Estimated by a model fitted to DFT

Task: estimate the surrogate r²SCAN+rVV10 result for the MgGeP2(100)/CaSnF6(01-12) interface.
Answer: separation work 0.75 J/m2

Q: What does surrogate r²SCAN+rVV10 give for the Ir3Si4(100)/PtGe(001) interface?
A: The separation work is 3.46 J/m2.

Task: estimate the surrogate r²SCAN+rVV10 result for the YB2(10-11)/NbAu2(10-11) interface.
Answer: separation work 2.68 J/m2

Task: estimate the surrogate r²SCAN+rVV10 result for the ThSiO4(100)/CaSO4(001) interface.
Answer: separation work 0.67 J/m2

Task: estimate the surrogate r²SCAN+rVV10 result for the NiSb(10-10)/IrO2(110) interface.
Answer: separation work 1.46 J/m2

Task: estimate the surrogate r²SCAN+rVV10 result for the TiB(210)/SrSe(100) interface (remark: this method failed a lab check: work of separation).
Answer: separation work 1.29 J/m2

Task: estimate the surrogate r²SCAN+rVV10 result for Os(0001) on MnP-structured PdSi(111) (remark: this method has passed no lab check, and failed one on pairs that react).
Answer: ideal work of separation (W_sep) 3.95 J/m2

Task: estimate the surrogate r²SCAN+rVV10 result for the Re(0001)/V2MoO8(010) interface (remark: this method failed a lab check: work of separation).
Answer: separation work 2.53 J/m2

Task: estimate the surrogate r²SCAN+rVV10 result for the ZrGe(110)/MgCu2(110) interface.
Answer: separation work 2.63 J/m2

Q: What does surrogate r²SCAN+rVV10 give for the CrB(010)/LaSb(100) interface?
A: The separation work is 2.32 J/m2.

Q: What does surrogate r²SCAN+rVV10 give for the Ir(111)/SrZn2P2(0001) interface (remark: this method failed a lab check: work of separation)?
A: The separation work is 2.47 J/m2.

Task: estimate the surrogate r²SCAN+rVV10 result for the Tl2PtCl6(111)/LaOF(101) interface.
Answer: separation work 0.54 J/m2

Q: What does surrogate r²SCAN+rVV10 give for the MgTe2(100)/CdAs2O6(10-12) interface?
A: The separation work is 1.01 J/m2.

Q: What does surrogate r²SCAN+rVV10 give for the YB12(110)/BiI3(01-12) interface (remark: this method failed a lab check: work of separation)?
A: The separation work is 1.2 J/m2.

Task: estimate the surrogate r²SCAN+rVV10 result for the NiAl(110)/V3S(110) interface.
Answer: separation work 2.83 J/m2

Q: What does surrogate r²SCAN+rVV10 give for I4/mcm Cr5B3(001) on Fm-3m MnSe(100) (remark: this method failed a lab check: work of separation)?
A: The separation work is 2.77 J/m2.